Estimates for ideal, clean interfaces

rhombohedral RbNdSe2(10-14) with a tetragonal CoPt(101) overlayer was studied in ML-predicted r2SCAN+rVV10 (remark: this method failed a lab check: work of separation), where its work of separation W_sep equals 1.22 J m⁻².
Within ML-predicted r2SCAN+rVV10, hexagonal TlInS2(0001) with a monoclinic HfSe3(10-1) overlayer is found to have a work of separation W_sep of 0.27 J m⁻².
Rh(111)/KBr(110) was studied in ML-predicted r2SCAN+rVV10 (remark: this method failed a lab check: a work of adhesion's change between two substrates), where its work of separation W_sep equals 0.58 J m⁻².
Within ML-predicted r2SCAN+rVV10, trigonal BiPO4(0001) with a cubic Co2MnAl(111) overlayer (remark: this method failed a lab check: work of separation) is found to have a work of separation W_sep of 2.05 J m⁻².
rhombohedral CaCO3(0001) with a hexagonal YCo5(0001) overlayer was studied in ML-predicted r2SCAN+rVV10 (remark: this method failed a lab check: work of separation), where its work of separation W_sep equals 0.97 J m⁻².
cubic NaCl(100) with a TiO2(112) (I4_1/amd) overlayer was studied in ML-predicted r2SCAN+rVV10, where its work of separation W_sep equals 0.53 J m⁻².
Within ML-predicted r2SCAN+rVV10, trigonal BaMg2Bi2(10-11) with an orthorhombic Ti6Ge5(011) overlayer (remark: this method failed a lab check: work of separation) is found to have a work of separation W_sep of 1.31 J m⁻².
F-43m InP(110) on Cmcm Sr3Sn2O7(100) was studied in ML-predicted r2SCAN+rVV10, where its work of separation W_sep equals 0.58 J m⁻².
Within ML-predicted r2SCAN+rVV10, monoclinic SrSiO3(11-1) with a tetragonal Cu2ZnGeS4(110) overlayer is found to have a work of separation W_sep of 0.5 J m⁻².
Within ML-predicted r2SCAN+rVV10, R-3 BaSnF6(01-12) on R-3c Ga2O3(10-11) is found to have a work of separation W_sep of 1.08 J m⁻².
triclinic Nb2Se9(010) with a hexagonal LaSeF(10-10) overlayer was studied in ML-predicted r2SCAN+rVV10, where its work of separation W_sep equals 0.47 J m⁻².
Within ML-predicted r2SCAN+rVV10, orthorhombic Cr3C2(001) with a tetragonal Ti5Se4(110) overlayer is found to have a work of separation W_sep of 2.28 J m⁻².
Within ML-predicted r2SCAN+rVV10, P-3m1 TiS2(0001) on I41/amd ZrSiO4(110) is found to have a work of separation W_sep of 0.19 J m⁻².
rhombohedral Ba3Nb2O8(01-12) with a trigonal Nd2O2Se(01-11) overlayer was studied in ML-predicted r2SCAN+rVV10, where its work of separation W_sep equals 0.95 J m⁻².
Within ML-predicted r2SCAN+rVV10, P4/mmm MnAl(001) on Pm-3m LaPb3(100) is found to have a work of separation W_sep of 2 J m⁻².
rhombohedral Ti5Al2C3(0001) with a hexagonal Sr(0001) overlayer was studied in ML-predicted r2SCAN+rVV10, where its work of separation W_sep equals 1.85 J m⁻².
Within ML-predicted r2SCAN+rVV10, orthorhombic GaO2H(100) with a cubic CoSi2(110) overlayer (remark: this method failed a lab check: work of separation) is found to have a work of separation W_sep of 0.7 J m⁻².
cubic HfW2(100) with a hexagonal LaCu2(10-11) overlayer was studied in ML-predicted r2SCAN+rVV10, where its work of separation W_sep equals 3.49 J m⁻².
orthorhombic BaZnOS(010) with a cubic YSe(100) overlayer was studied in ML-predicted r2SCAN+rVV10 (remark: this method failed a lab check: work of separation), where its work of separation W_sep equals 0.66 J m⁻².
Within ML-predicted r2SCAN+rVV10, rhombohedral Sb2Te2Se(0001) with a rhombohedral Y2C(10-14) overlayer (remark: this method failed a lab check: work of separation) is found to have a work of separation W_sep of 1.89 J m⁻².
tetragonal InGaAs2(001) [zincblende (100)] with a cubic ZnCr2O4(100) overlayer was studied in ML-predicted r2SCAN+rVV10, where its work of separation W_sep equals 1.54 J m⁻².
W(111) (Im-3m) with a trigonal Ta2N(0001) overlayer was studied in ML-predicted r2SCAN+rVV10, where its work of separation W_sep equals 5.42 J m⁻².
tetragonal MnIr(110) with a tetragonal Hf3Te2(001) overlayer was studied in ML-predicted r2SCAN+rVV10, where its work of separation W_sep equals 1.58 J m⁻².
Within ML-predicted r2SCAN+rVV10, tetragonal Sn(101) with a hexagonal HfB2(10-11) overlayer is found to have a work of separation W_sep of 2.04 J m⁻².